Surrogate-model predictions for real and hypothetical materials:

Calculations on the AlxGa1−xSb (x = 0.8125)/AlxGa1−xSb (x = 0.0625) heterojunction, strained to Al0.625Ga0.375Sb (001) with ML-HSE06+SOC (remark: this method failed a lab check) yield a conduction band offset ΔE_c (positive if lower in Al0.8125Ga0.1875Sb) of -0.49 eV.
With ML-HSE06+SOC, we obtain for the AlAs1−xPx (x = 0.8125)/AlxGa1−xAs (x = 0.9375) heterojunction, strained to Al0.9375Ga0.0625As (110) (remark: this method failed a lab check) a conduction band offset ΔE_c (positive if lower in AlAs0.1875P0.8125) of 0.32 eV.
With ML-HSE06+SOC, we obtain for In0.6875Al0.125Ga0.1875As/In0.4375Al0.5625As on InP(001) (remark: this method failed a lab check) a conduction band offset ΔE_c (positive if lower in In0.6875Al0.125Ga0.1875As) of 0.56 eV.
With ML-HSE06+SOC, we obtain for the Si/Si1−xGex (x = 0.25) heterojunction, strained to Si0.875Sn0.125 (001) (remark: this method failed a lab check) a conduction band offset ΔE_c (positive if lower in Si) of 0.19 eV.
Calculations on the GaAs/ZnS1−xSex (x = 0.375) heterojunction, strained to Zn0.6875Cd0.3125S (110) with ML-HSE06+SOC (remark: this method failed a lab check) yield a conduction band offset ΔE_c (positive if lower in GaAs) of 0.02 eV.
Calculations on the Zn0.875Cd0.125S0.625Te0.375/Si heterojunction, strained to GaAs (001) with ML-HSE06+SOC (remark: this method failed a lab check) yield a conduction band offset ΔE_c (positive if lower in Zn0.875Cd0.125S0.625Te0.375) of -0.65 eV.
Calculations on the Cd0.6875Mg0.3125S0.4375Se0.5625/AlAs heterojunction, strained to GaAs (110) with ML-HSE06+SOC (remark: this method failed a lab check) yield a conduction band offset ΔE_c (positive if lower in Cd0.6875Mg0.3125S0.4375Se0.5625) of 0.61 eV.
Calculations on the Si1−xGex (x = 0.625)/Si0.4375Ge0.5Sn0.0625 heterojunction, strained to Si0.25Ge0.75 (001) with ML-HSE06+SOC (remark: this method failed a lab check) yield a conduction band offset ΔE_c (positive if lower in Si0.375Ge0.625) of 0.02 eV.
Calculations on the InP/AlxGa1−xAs (x = 0.625) heterojunction, strained to GaAs (001) with ML-HSE06+SOC (remark: this method failed a lab check) yield a conduction band offset ΔE_c (positive if lower in InP) of 0.50 eV.
Calculations on the AlN/Mg0.25Cd0.125Zn0.625O heterojunction, strained to GaN (0001) with ML-HSE06+SOC (remark: this method failed a lab check) yield a conduction band offset ΔE_c (positive if lower in AlN) of -1.58 eV.
Calculations on the HgxMg1−xS (x = 0.125)/Si1−xGex (x = 0.90625) heterojunction, strained to GaAs0.875Sb0.125 (001) with ML-HSE06+SOC (remark: this method failed a lab check) yield a conduction band offset ΔE_c (positive if lower in Hg0.125Mg0.875S) of -0.07 eV.
Calculations on In0.4375Al0.5625Sb/In0.375Al0.625Sb on InP(001) with ML-HSE06+SOC (remark: this method failed a lab check) yield a conduction band offset ΔE_c (positive if lower in In0.4375Al0.5625Sb) of 0.00 eV.
Calculations on the AlxGa1−xAs (x = 0.375)/In0.0625Al0.3125Ga0.625As heterojunction, strained to GaAs (001) with ML-HSE06+SOC (remark: this method failed a lab check) yield a conduction band offset ΔE_c (positive if lower in Al0.375Ga0.625As) of -0.12 eV.
With ML-HSE06+SOC, we obtain for the HgxCd1−xS (x = 0.3125)/CdS heterojunction, strained to GaAs (001) (remark: this method failed a lab check) a conduction band offset ΔE_c (positive if lower in Hg0.3125Cd0.6875S) of 0.41 eV.
Calculations on the GaAs/HgxZn1−xS (x = 0.5) heterojunction, strained to GaAs (001) with ML-HSE06+SOC (remark: this method failed a lab check) yield a conduction band offset ΔE_c (positive if lower in GaAs) of -0.73 eV.
Calculations on the Al0.0625Ga0.9375As0.625P0.375/InxGa1−xAs (x = 0.25) heterojunction, strained to InAs (001) with ML-HSE06+SOC (remark: this method failed a lab check) yield a conduction band offset ΔE_c (positive if lower in Al0.0625Ga0.9375As0.625P0.375) of -0.26 eV.
Calculations on In0.0625Al0.9375As0.8125P0.1875/In0.0625Al0.9375As on InP(001) with ML-HSE06+SOC (remark: this method failed a lab check) yield a conduction band offset ΔE_c (positive if lower in In0.0625Al0.9375As0.8125P0.1875) of 0.10 eV.
Calculations on the GaAs1−xSbx (x = 0.6875)/AlP heterojunction, strained to AlSb (001) with ML-HSE06+SOC (remark: this method failed a lab check) yield a conduction band offset ΔE_c (positive if lower in GaAs0.3125Sb0.6875) of -0.13 eV.
Calculations on the Zn0.4375Mg0.5625S0.6875Te0.3125/HgxZn1−xS (x = 0.5625) heterojunction, strained to ZnSe (001) with ML-HSE06+SOC (remark: this method failed a lab check) yield a conduction band offset ΔE_c (positive if lower in Zn0.4375Mg0.5625S0.6875Te0.3125) of -1.45 eV.
Calculations on the InxGa1−xP (x = 0.1875)/ZnSe heterojunction, strained to Ge (110) with ML-HSE06+SOC (remark: this method failed a lab check) yield a conduction band offset ΔE_c (positive if lower in In0.1875Ga0.8125P) of -0.12 eV.
With ML-HSE06+SOC, we obtain for the Si1−xGex (x = 0.90625)/CdxMg1−xS (x = 0.0625) heterojunction, strained to Si0.78125Ge0.21875 (110) (remark: this method failed a lab check) a conduction band offset ΔE_c (positive if lower in Si0.09375Ge0.90625) of 0.36 eV.
Calculations on the Al0.125Ga0.875As0.75Sb0.25/Si1−xGex (x = 0.25) heterojunction, strained to Si0.75Ge0.25 (110) with ML-HSE06+SOC (remark: this method failed a lab check) yield a conduction band offset ΔE_c (positive if lower in Al0.125Ga0.875As0.75Sb0.25) of -0.14 eV.
Calculations on the AlxGa1−xN (x = 0.1875)/In0.0625Al0.6875Ga0.25N heterojunction, strained to AlN (0001) with ML-HSE06+SOC (remark: this method failed a lab check) yield a conduction band offset ΔE_c (positive if lower in Al0.1875Ga0.8125N) of 0.36 eV.
Calculations on the InxGa1−xAs (x = 0.125)/ZnSe heterojunction, strained to GaAs (001) with ML-HSE06+SOC (remark: this method failed a lab check) yield a conduction band offset ΔE_c (positive if lower in In0.125Ga0.875As) of 0.26 eV.
With ML-HSE06+SOC, we obtain for the GaAs1−xPx (x = 0.0625)/GaAs1−xPx (x = 0.375) heterojunction, strained to InP (001) (remark: this method failed a lab check) a conduction band offset ΔE_c (positive if lower in GaAs0.9375P0.0625) of 0.17 eV.
With ML-HSE06+SOC, we obtain for the InxGa1−xP (x = 0.5)/InxAl1−xAs (x = 0.8125) heterojunction, strained to InP (001) (remark: this method failed a lab check) a conduction band offset ΔE_c (positive if lower in In0.5Ga0.5P) of -0.39 eV.
With ML-HSE06+SOC, we obtain for In0.5Al0.0625Ga0.4375As/In0.5Al0.4375Ga0.0625As on InP(110) (remark: this method failed a lab check) a conduction band offset ΔE_c (positive if lower in In0.5Al0.0625Ga0.4375As) of 0.36 eV.
Calculations on the Si1−xGex (x = 0.75)/Si0.71875Ge0.25Sn0.03125 heterojunction, strained to Si0.96875Sn0.03125 (001) with ML-HSE06+SOC (remark: this method failed a lab check) yield a conduction band offset ΔE_c (positive if lower in Si0.25Ge0.75) of -0.20 eV.
Calculations on In0.875Ga0.125As/Al0.625Ga0.375As0.25Sb0.75 on GaSb(110) with ML-HSE06+SOC (remark: this method failed a lab check) yield a conduction band offset ΔE_c (positive if lower in In0.875Ga0.125As) of 1.29 eV.
Calculations on the AlxGa1−xN (x = 0.0625)/InxGa1−xN (x = 0.25) heterojunction, strained to AlN (0001) with ML-HSE06+SOC (remark: this method failed a lab check) yield a conduction band offset ΔE_c (positive if lower in Al0.0625Ga0.9375N) of -0.80 eV.
Calculations on the ZnS0.375Se0.3125Te0.3125/In0.125Al0.0625Ga0.8125As heterojunction, strained to GaAs (001) with ML-HSE06+SOC (remark: this method failed a lab check) yield a conduction band offset ΔE_c (positive if lower in ZnS0.375Se0.3125Te0.3125) of -0.29 eV.
With ML-HSE06+SOC, we obtain for the In0.5Ga0.5As0.9375Sb0.0625/In0.4375Al0.5625As0.5P0.5 heterojunction, strained to Ge (110) (remark: this method failed a lab check) a conduction band offset ΔE_c (positive if lower in In0.5Ga0.5As0.9375Sb0.0625) of 0.42 eV.